Machine-learning estimates, not calculations

Task: estimate the ML-predicted r2SCAN+rVV10 result for rock salt-structured VC(110) with an Os(0001) overlayer (remark: this method has passed no lab check, and failed one on pairs that react).
Answer: work of separation 5.44 J/m²

Q: What does ML-predicted r2SCAN+rVV10 give for I4/mcm Mo<sub>5</sub>Si<sub>3</sub>(101) grown on Fd-3m LiZn(110)?
A: The work of separation is 2.6 J/m².

Task: estimate the ML-predicted r2SCAN+rVV10 result for P6<sub>3</sub>mc ZnO(11-20) grown on Pm-3m TlCl(100).
Answer: work of separation 0.47 J/m²

Q: What does ML-predicted r2SCAN+rVV10 give for Imma BaAg<sub>2</sub>(011) grown on Pm-3m Ni<sub>3</sub>Si(100)?
A: The work of separation is 2.39 J/m².

Q: What does ML-predicted r2SCAN+rVV10 give for P4<sub>1</sub>32 Ta<sub>3</sub>Al<sub>2</sub>C(100) grown on P4/nmm Ta<sub>2</sub>Se(001)?
A: The work of separation is 1.36 J/m².

Task: estimate the ML-predicted r2SCAN+rVV10 result for Fm-3m Li<sub>2</sub>Se(110) grown on Fm-3m SrF<sub>2</sub>(110).
Answer: work of separation 0.89 J/m²

Task: estimate the ML-predicted r2SCAN+rVV10 result for Fd-3m ZnCr<sub>2</sub>O<sub>4</sub>(100) grown on Cmcm Sr<sub>3</sub>Sn<sub>2</sub>O<sub>7</sub>(100).
Answer: work of separation 1.61 J/m²

Q: What does ML-predicted r2SCAN+rVV10 give for C2/c LiTa3O8(110) on I41/amd TiO2(101)?
A: The work of separation is 0.43 J/m².

Q: What does ML-predicted r2SCAN+rVV10 give for Fm-3m Co<sub>2</sub>MnSn(100) grown on Fm-3m Ag(111)?
A: The work of separation is 2.82 J/m².

Q: What does ML-predicted r2SCAN+rVV10 give for P-42<sub>1</sub>c Pd<sub>4</sub>S(001) grown on Fm-3m NbN(100)?
A: The work of separation is 2.41 J/m².

Q: What does ML-predicted r2SCAN+rVV10 give for I4/mcm CuAl<sub>2</sub>(211) grown on P2<sub>1</sub>/m PbTi<sub>3</sub>O<sub>7</sub>(001) (remark: this method failed a lab check: work of separation)?
A: The work of separation is 1.34 J/m².

Q: What does ML-predicted r2SCAN+rVV10 give for Pm-3m CoAl(110) on P63/mcm Hf5Ge3(10-10)?
A: The work of separation is 4.07 J/m².

Task: estimate the ML-predicted r2SCAN+rVV10 result for P-421m BaSe3(001) on Fm-3m NdN(100).
Answer: work of separation 1.08 J/m²

Q: What does ML-predicted r2SCAN+rVV10 give for I-4 Ni<sub>3</sub>P(110) grown on R-3m La<sub>2</sub>GeI<sub>2</sub>(0001) (remark: this method failed a lab check: work of separation)?
A: The work of separation is 0.39 J/m².

Q: What does ML-predicted r2SCAN+rVV10 give for Pm-3m TiTc(100) on Pm-3m CuAu3(100)?
A: The work of separation is 3.65 J/m².

Task: estimate the ML-predicted r2SCAN+rVV10 result for Fd-3m LaRu2(111) on P63/mmc WS2(0001) (remark: this method failed a lab check: work of separation).
Answer: work of separation 1.25 J/m²